About these data: all values are estimated by a machine-learned model of the named method and are neither calculated nor measured. Some random noise has been added.

For the relaxed work of separation of a film of In(101) on La-ended X1 oxyorthosilicate-type La2SiO5(010) with 1.17 ML of N at the interface (remark: this method failed a lab check: a work of adhesion's change between two substrates), ML-r2SCAN+rVV10 yields about 0.4 J/m².
The relaxed film-substrate work of separation for the Zn(0001)-on-B-ended CuAl2-type W2B(001) interface carrying F at 0.80 monolayer coverage (remark: not checked against measurements), according to ML-r2SCAN, is about 0.1 J/m².
In the ML-r2SCAN description of the Ni(111)/ZrO2(100) (polar orthorhombic hafnia structure) interface with 7.8 H atoms per square nanometre (remark: not checked against measurements), the relaxed work of separation (cost per unit area of detaching the film, with the impurity on the more favourable face) is 0.63 J/m2.
Within ML-r2SCAN, the work of separation for AlF3(01-12) (rhombohedral trifluoride structure) coated with Cu(111), with an amount of F equivalent to 0.31 ML at the boundary (remark: not checked against measurements) comes to 1.23 J/m2.
Evaluating the relaxed work of separation for the Cu(111)/B2O3(01-11) (trigonal boria structure) interface with Si impurities at 5.1e14 cm⁻² (remark: not checked against measurements) with ML-r2SCAN gives 0.2 J/m2.
For a system consisting of the Pb(111)/rock salt-type NaCl(110) boundary decorated with a sheet density of 5.5e14 S atoms per cm² (remark: not checked against measurements), the ML-r2SCAN relaxed separation energy per unit area is 0.3 J/m2.
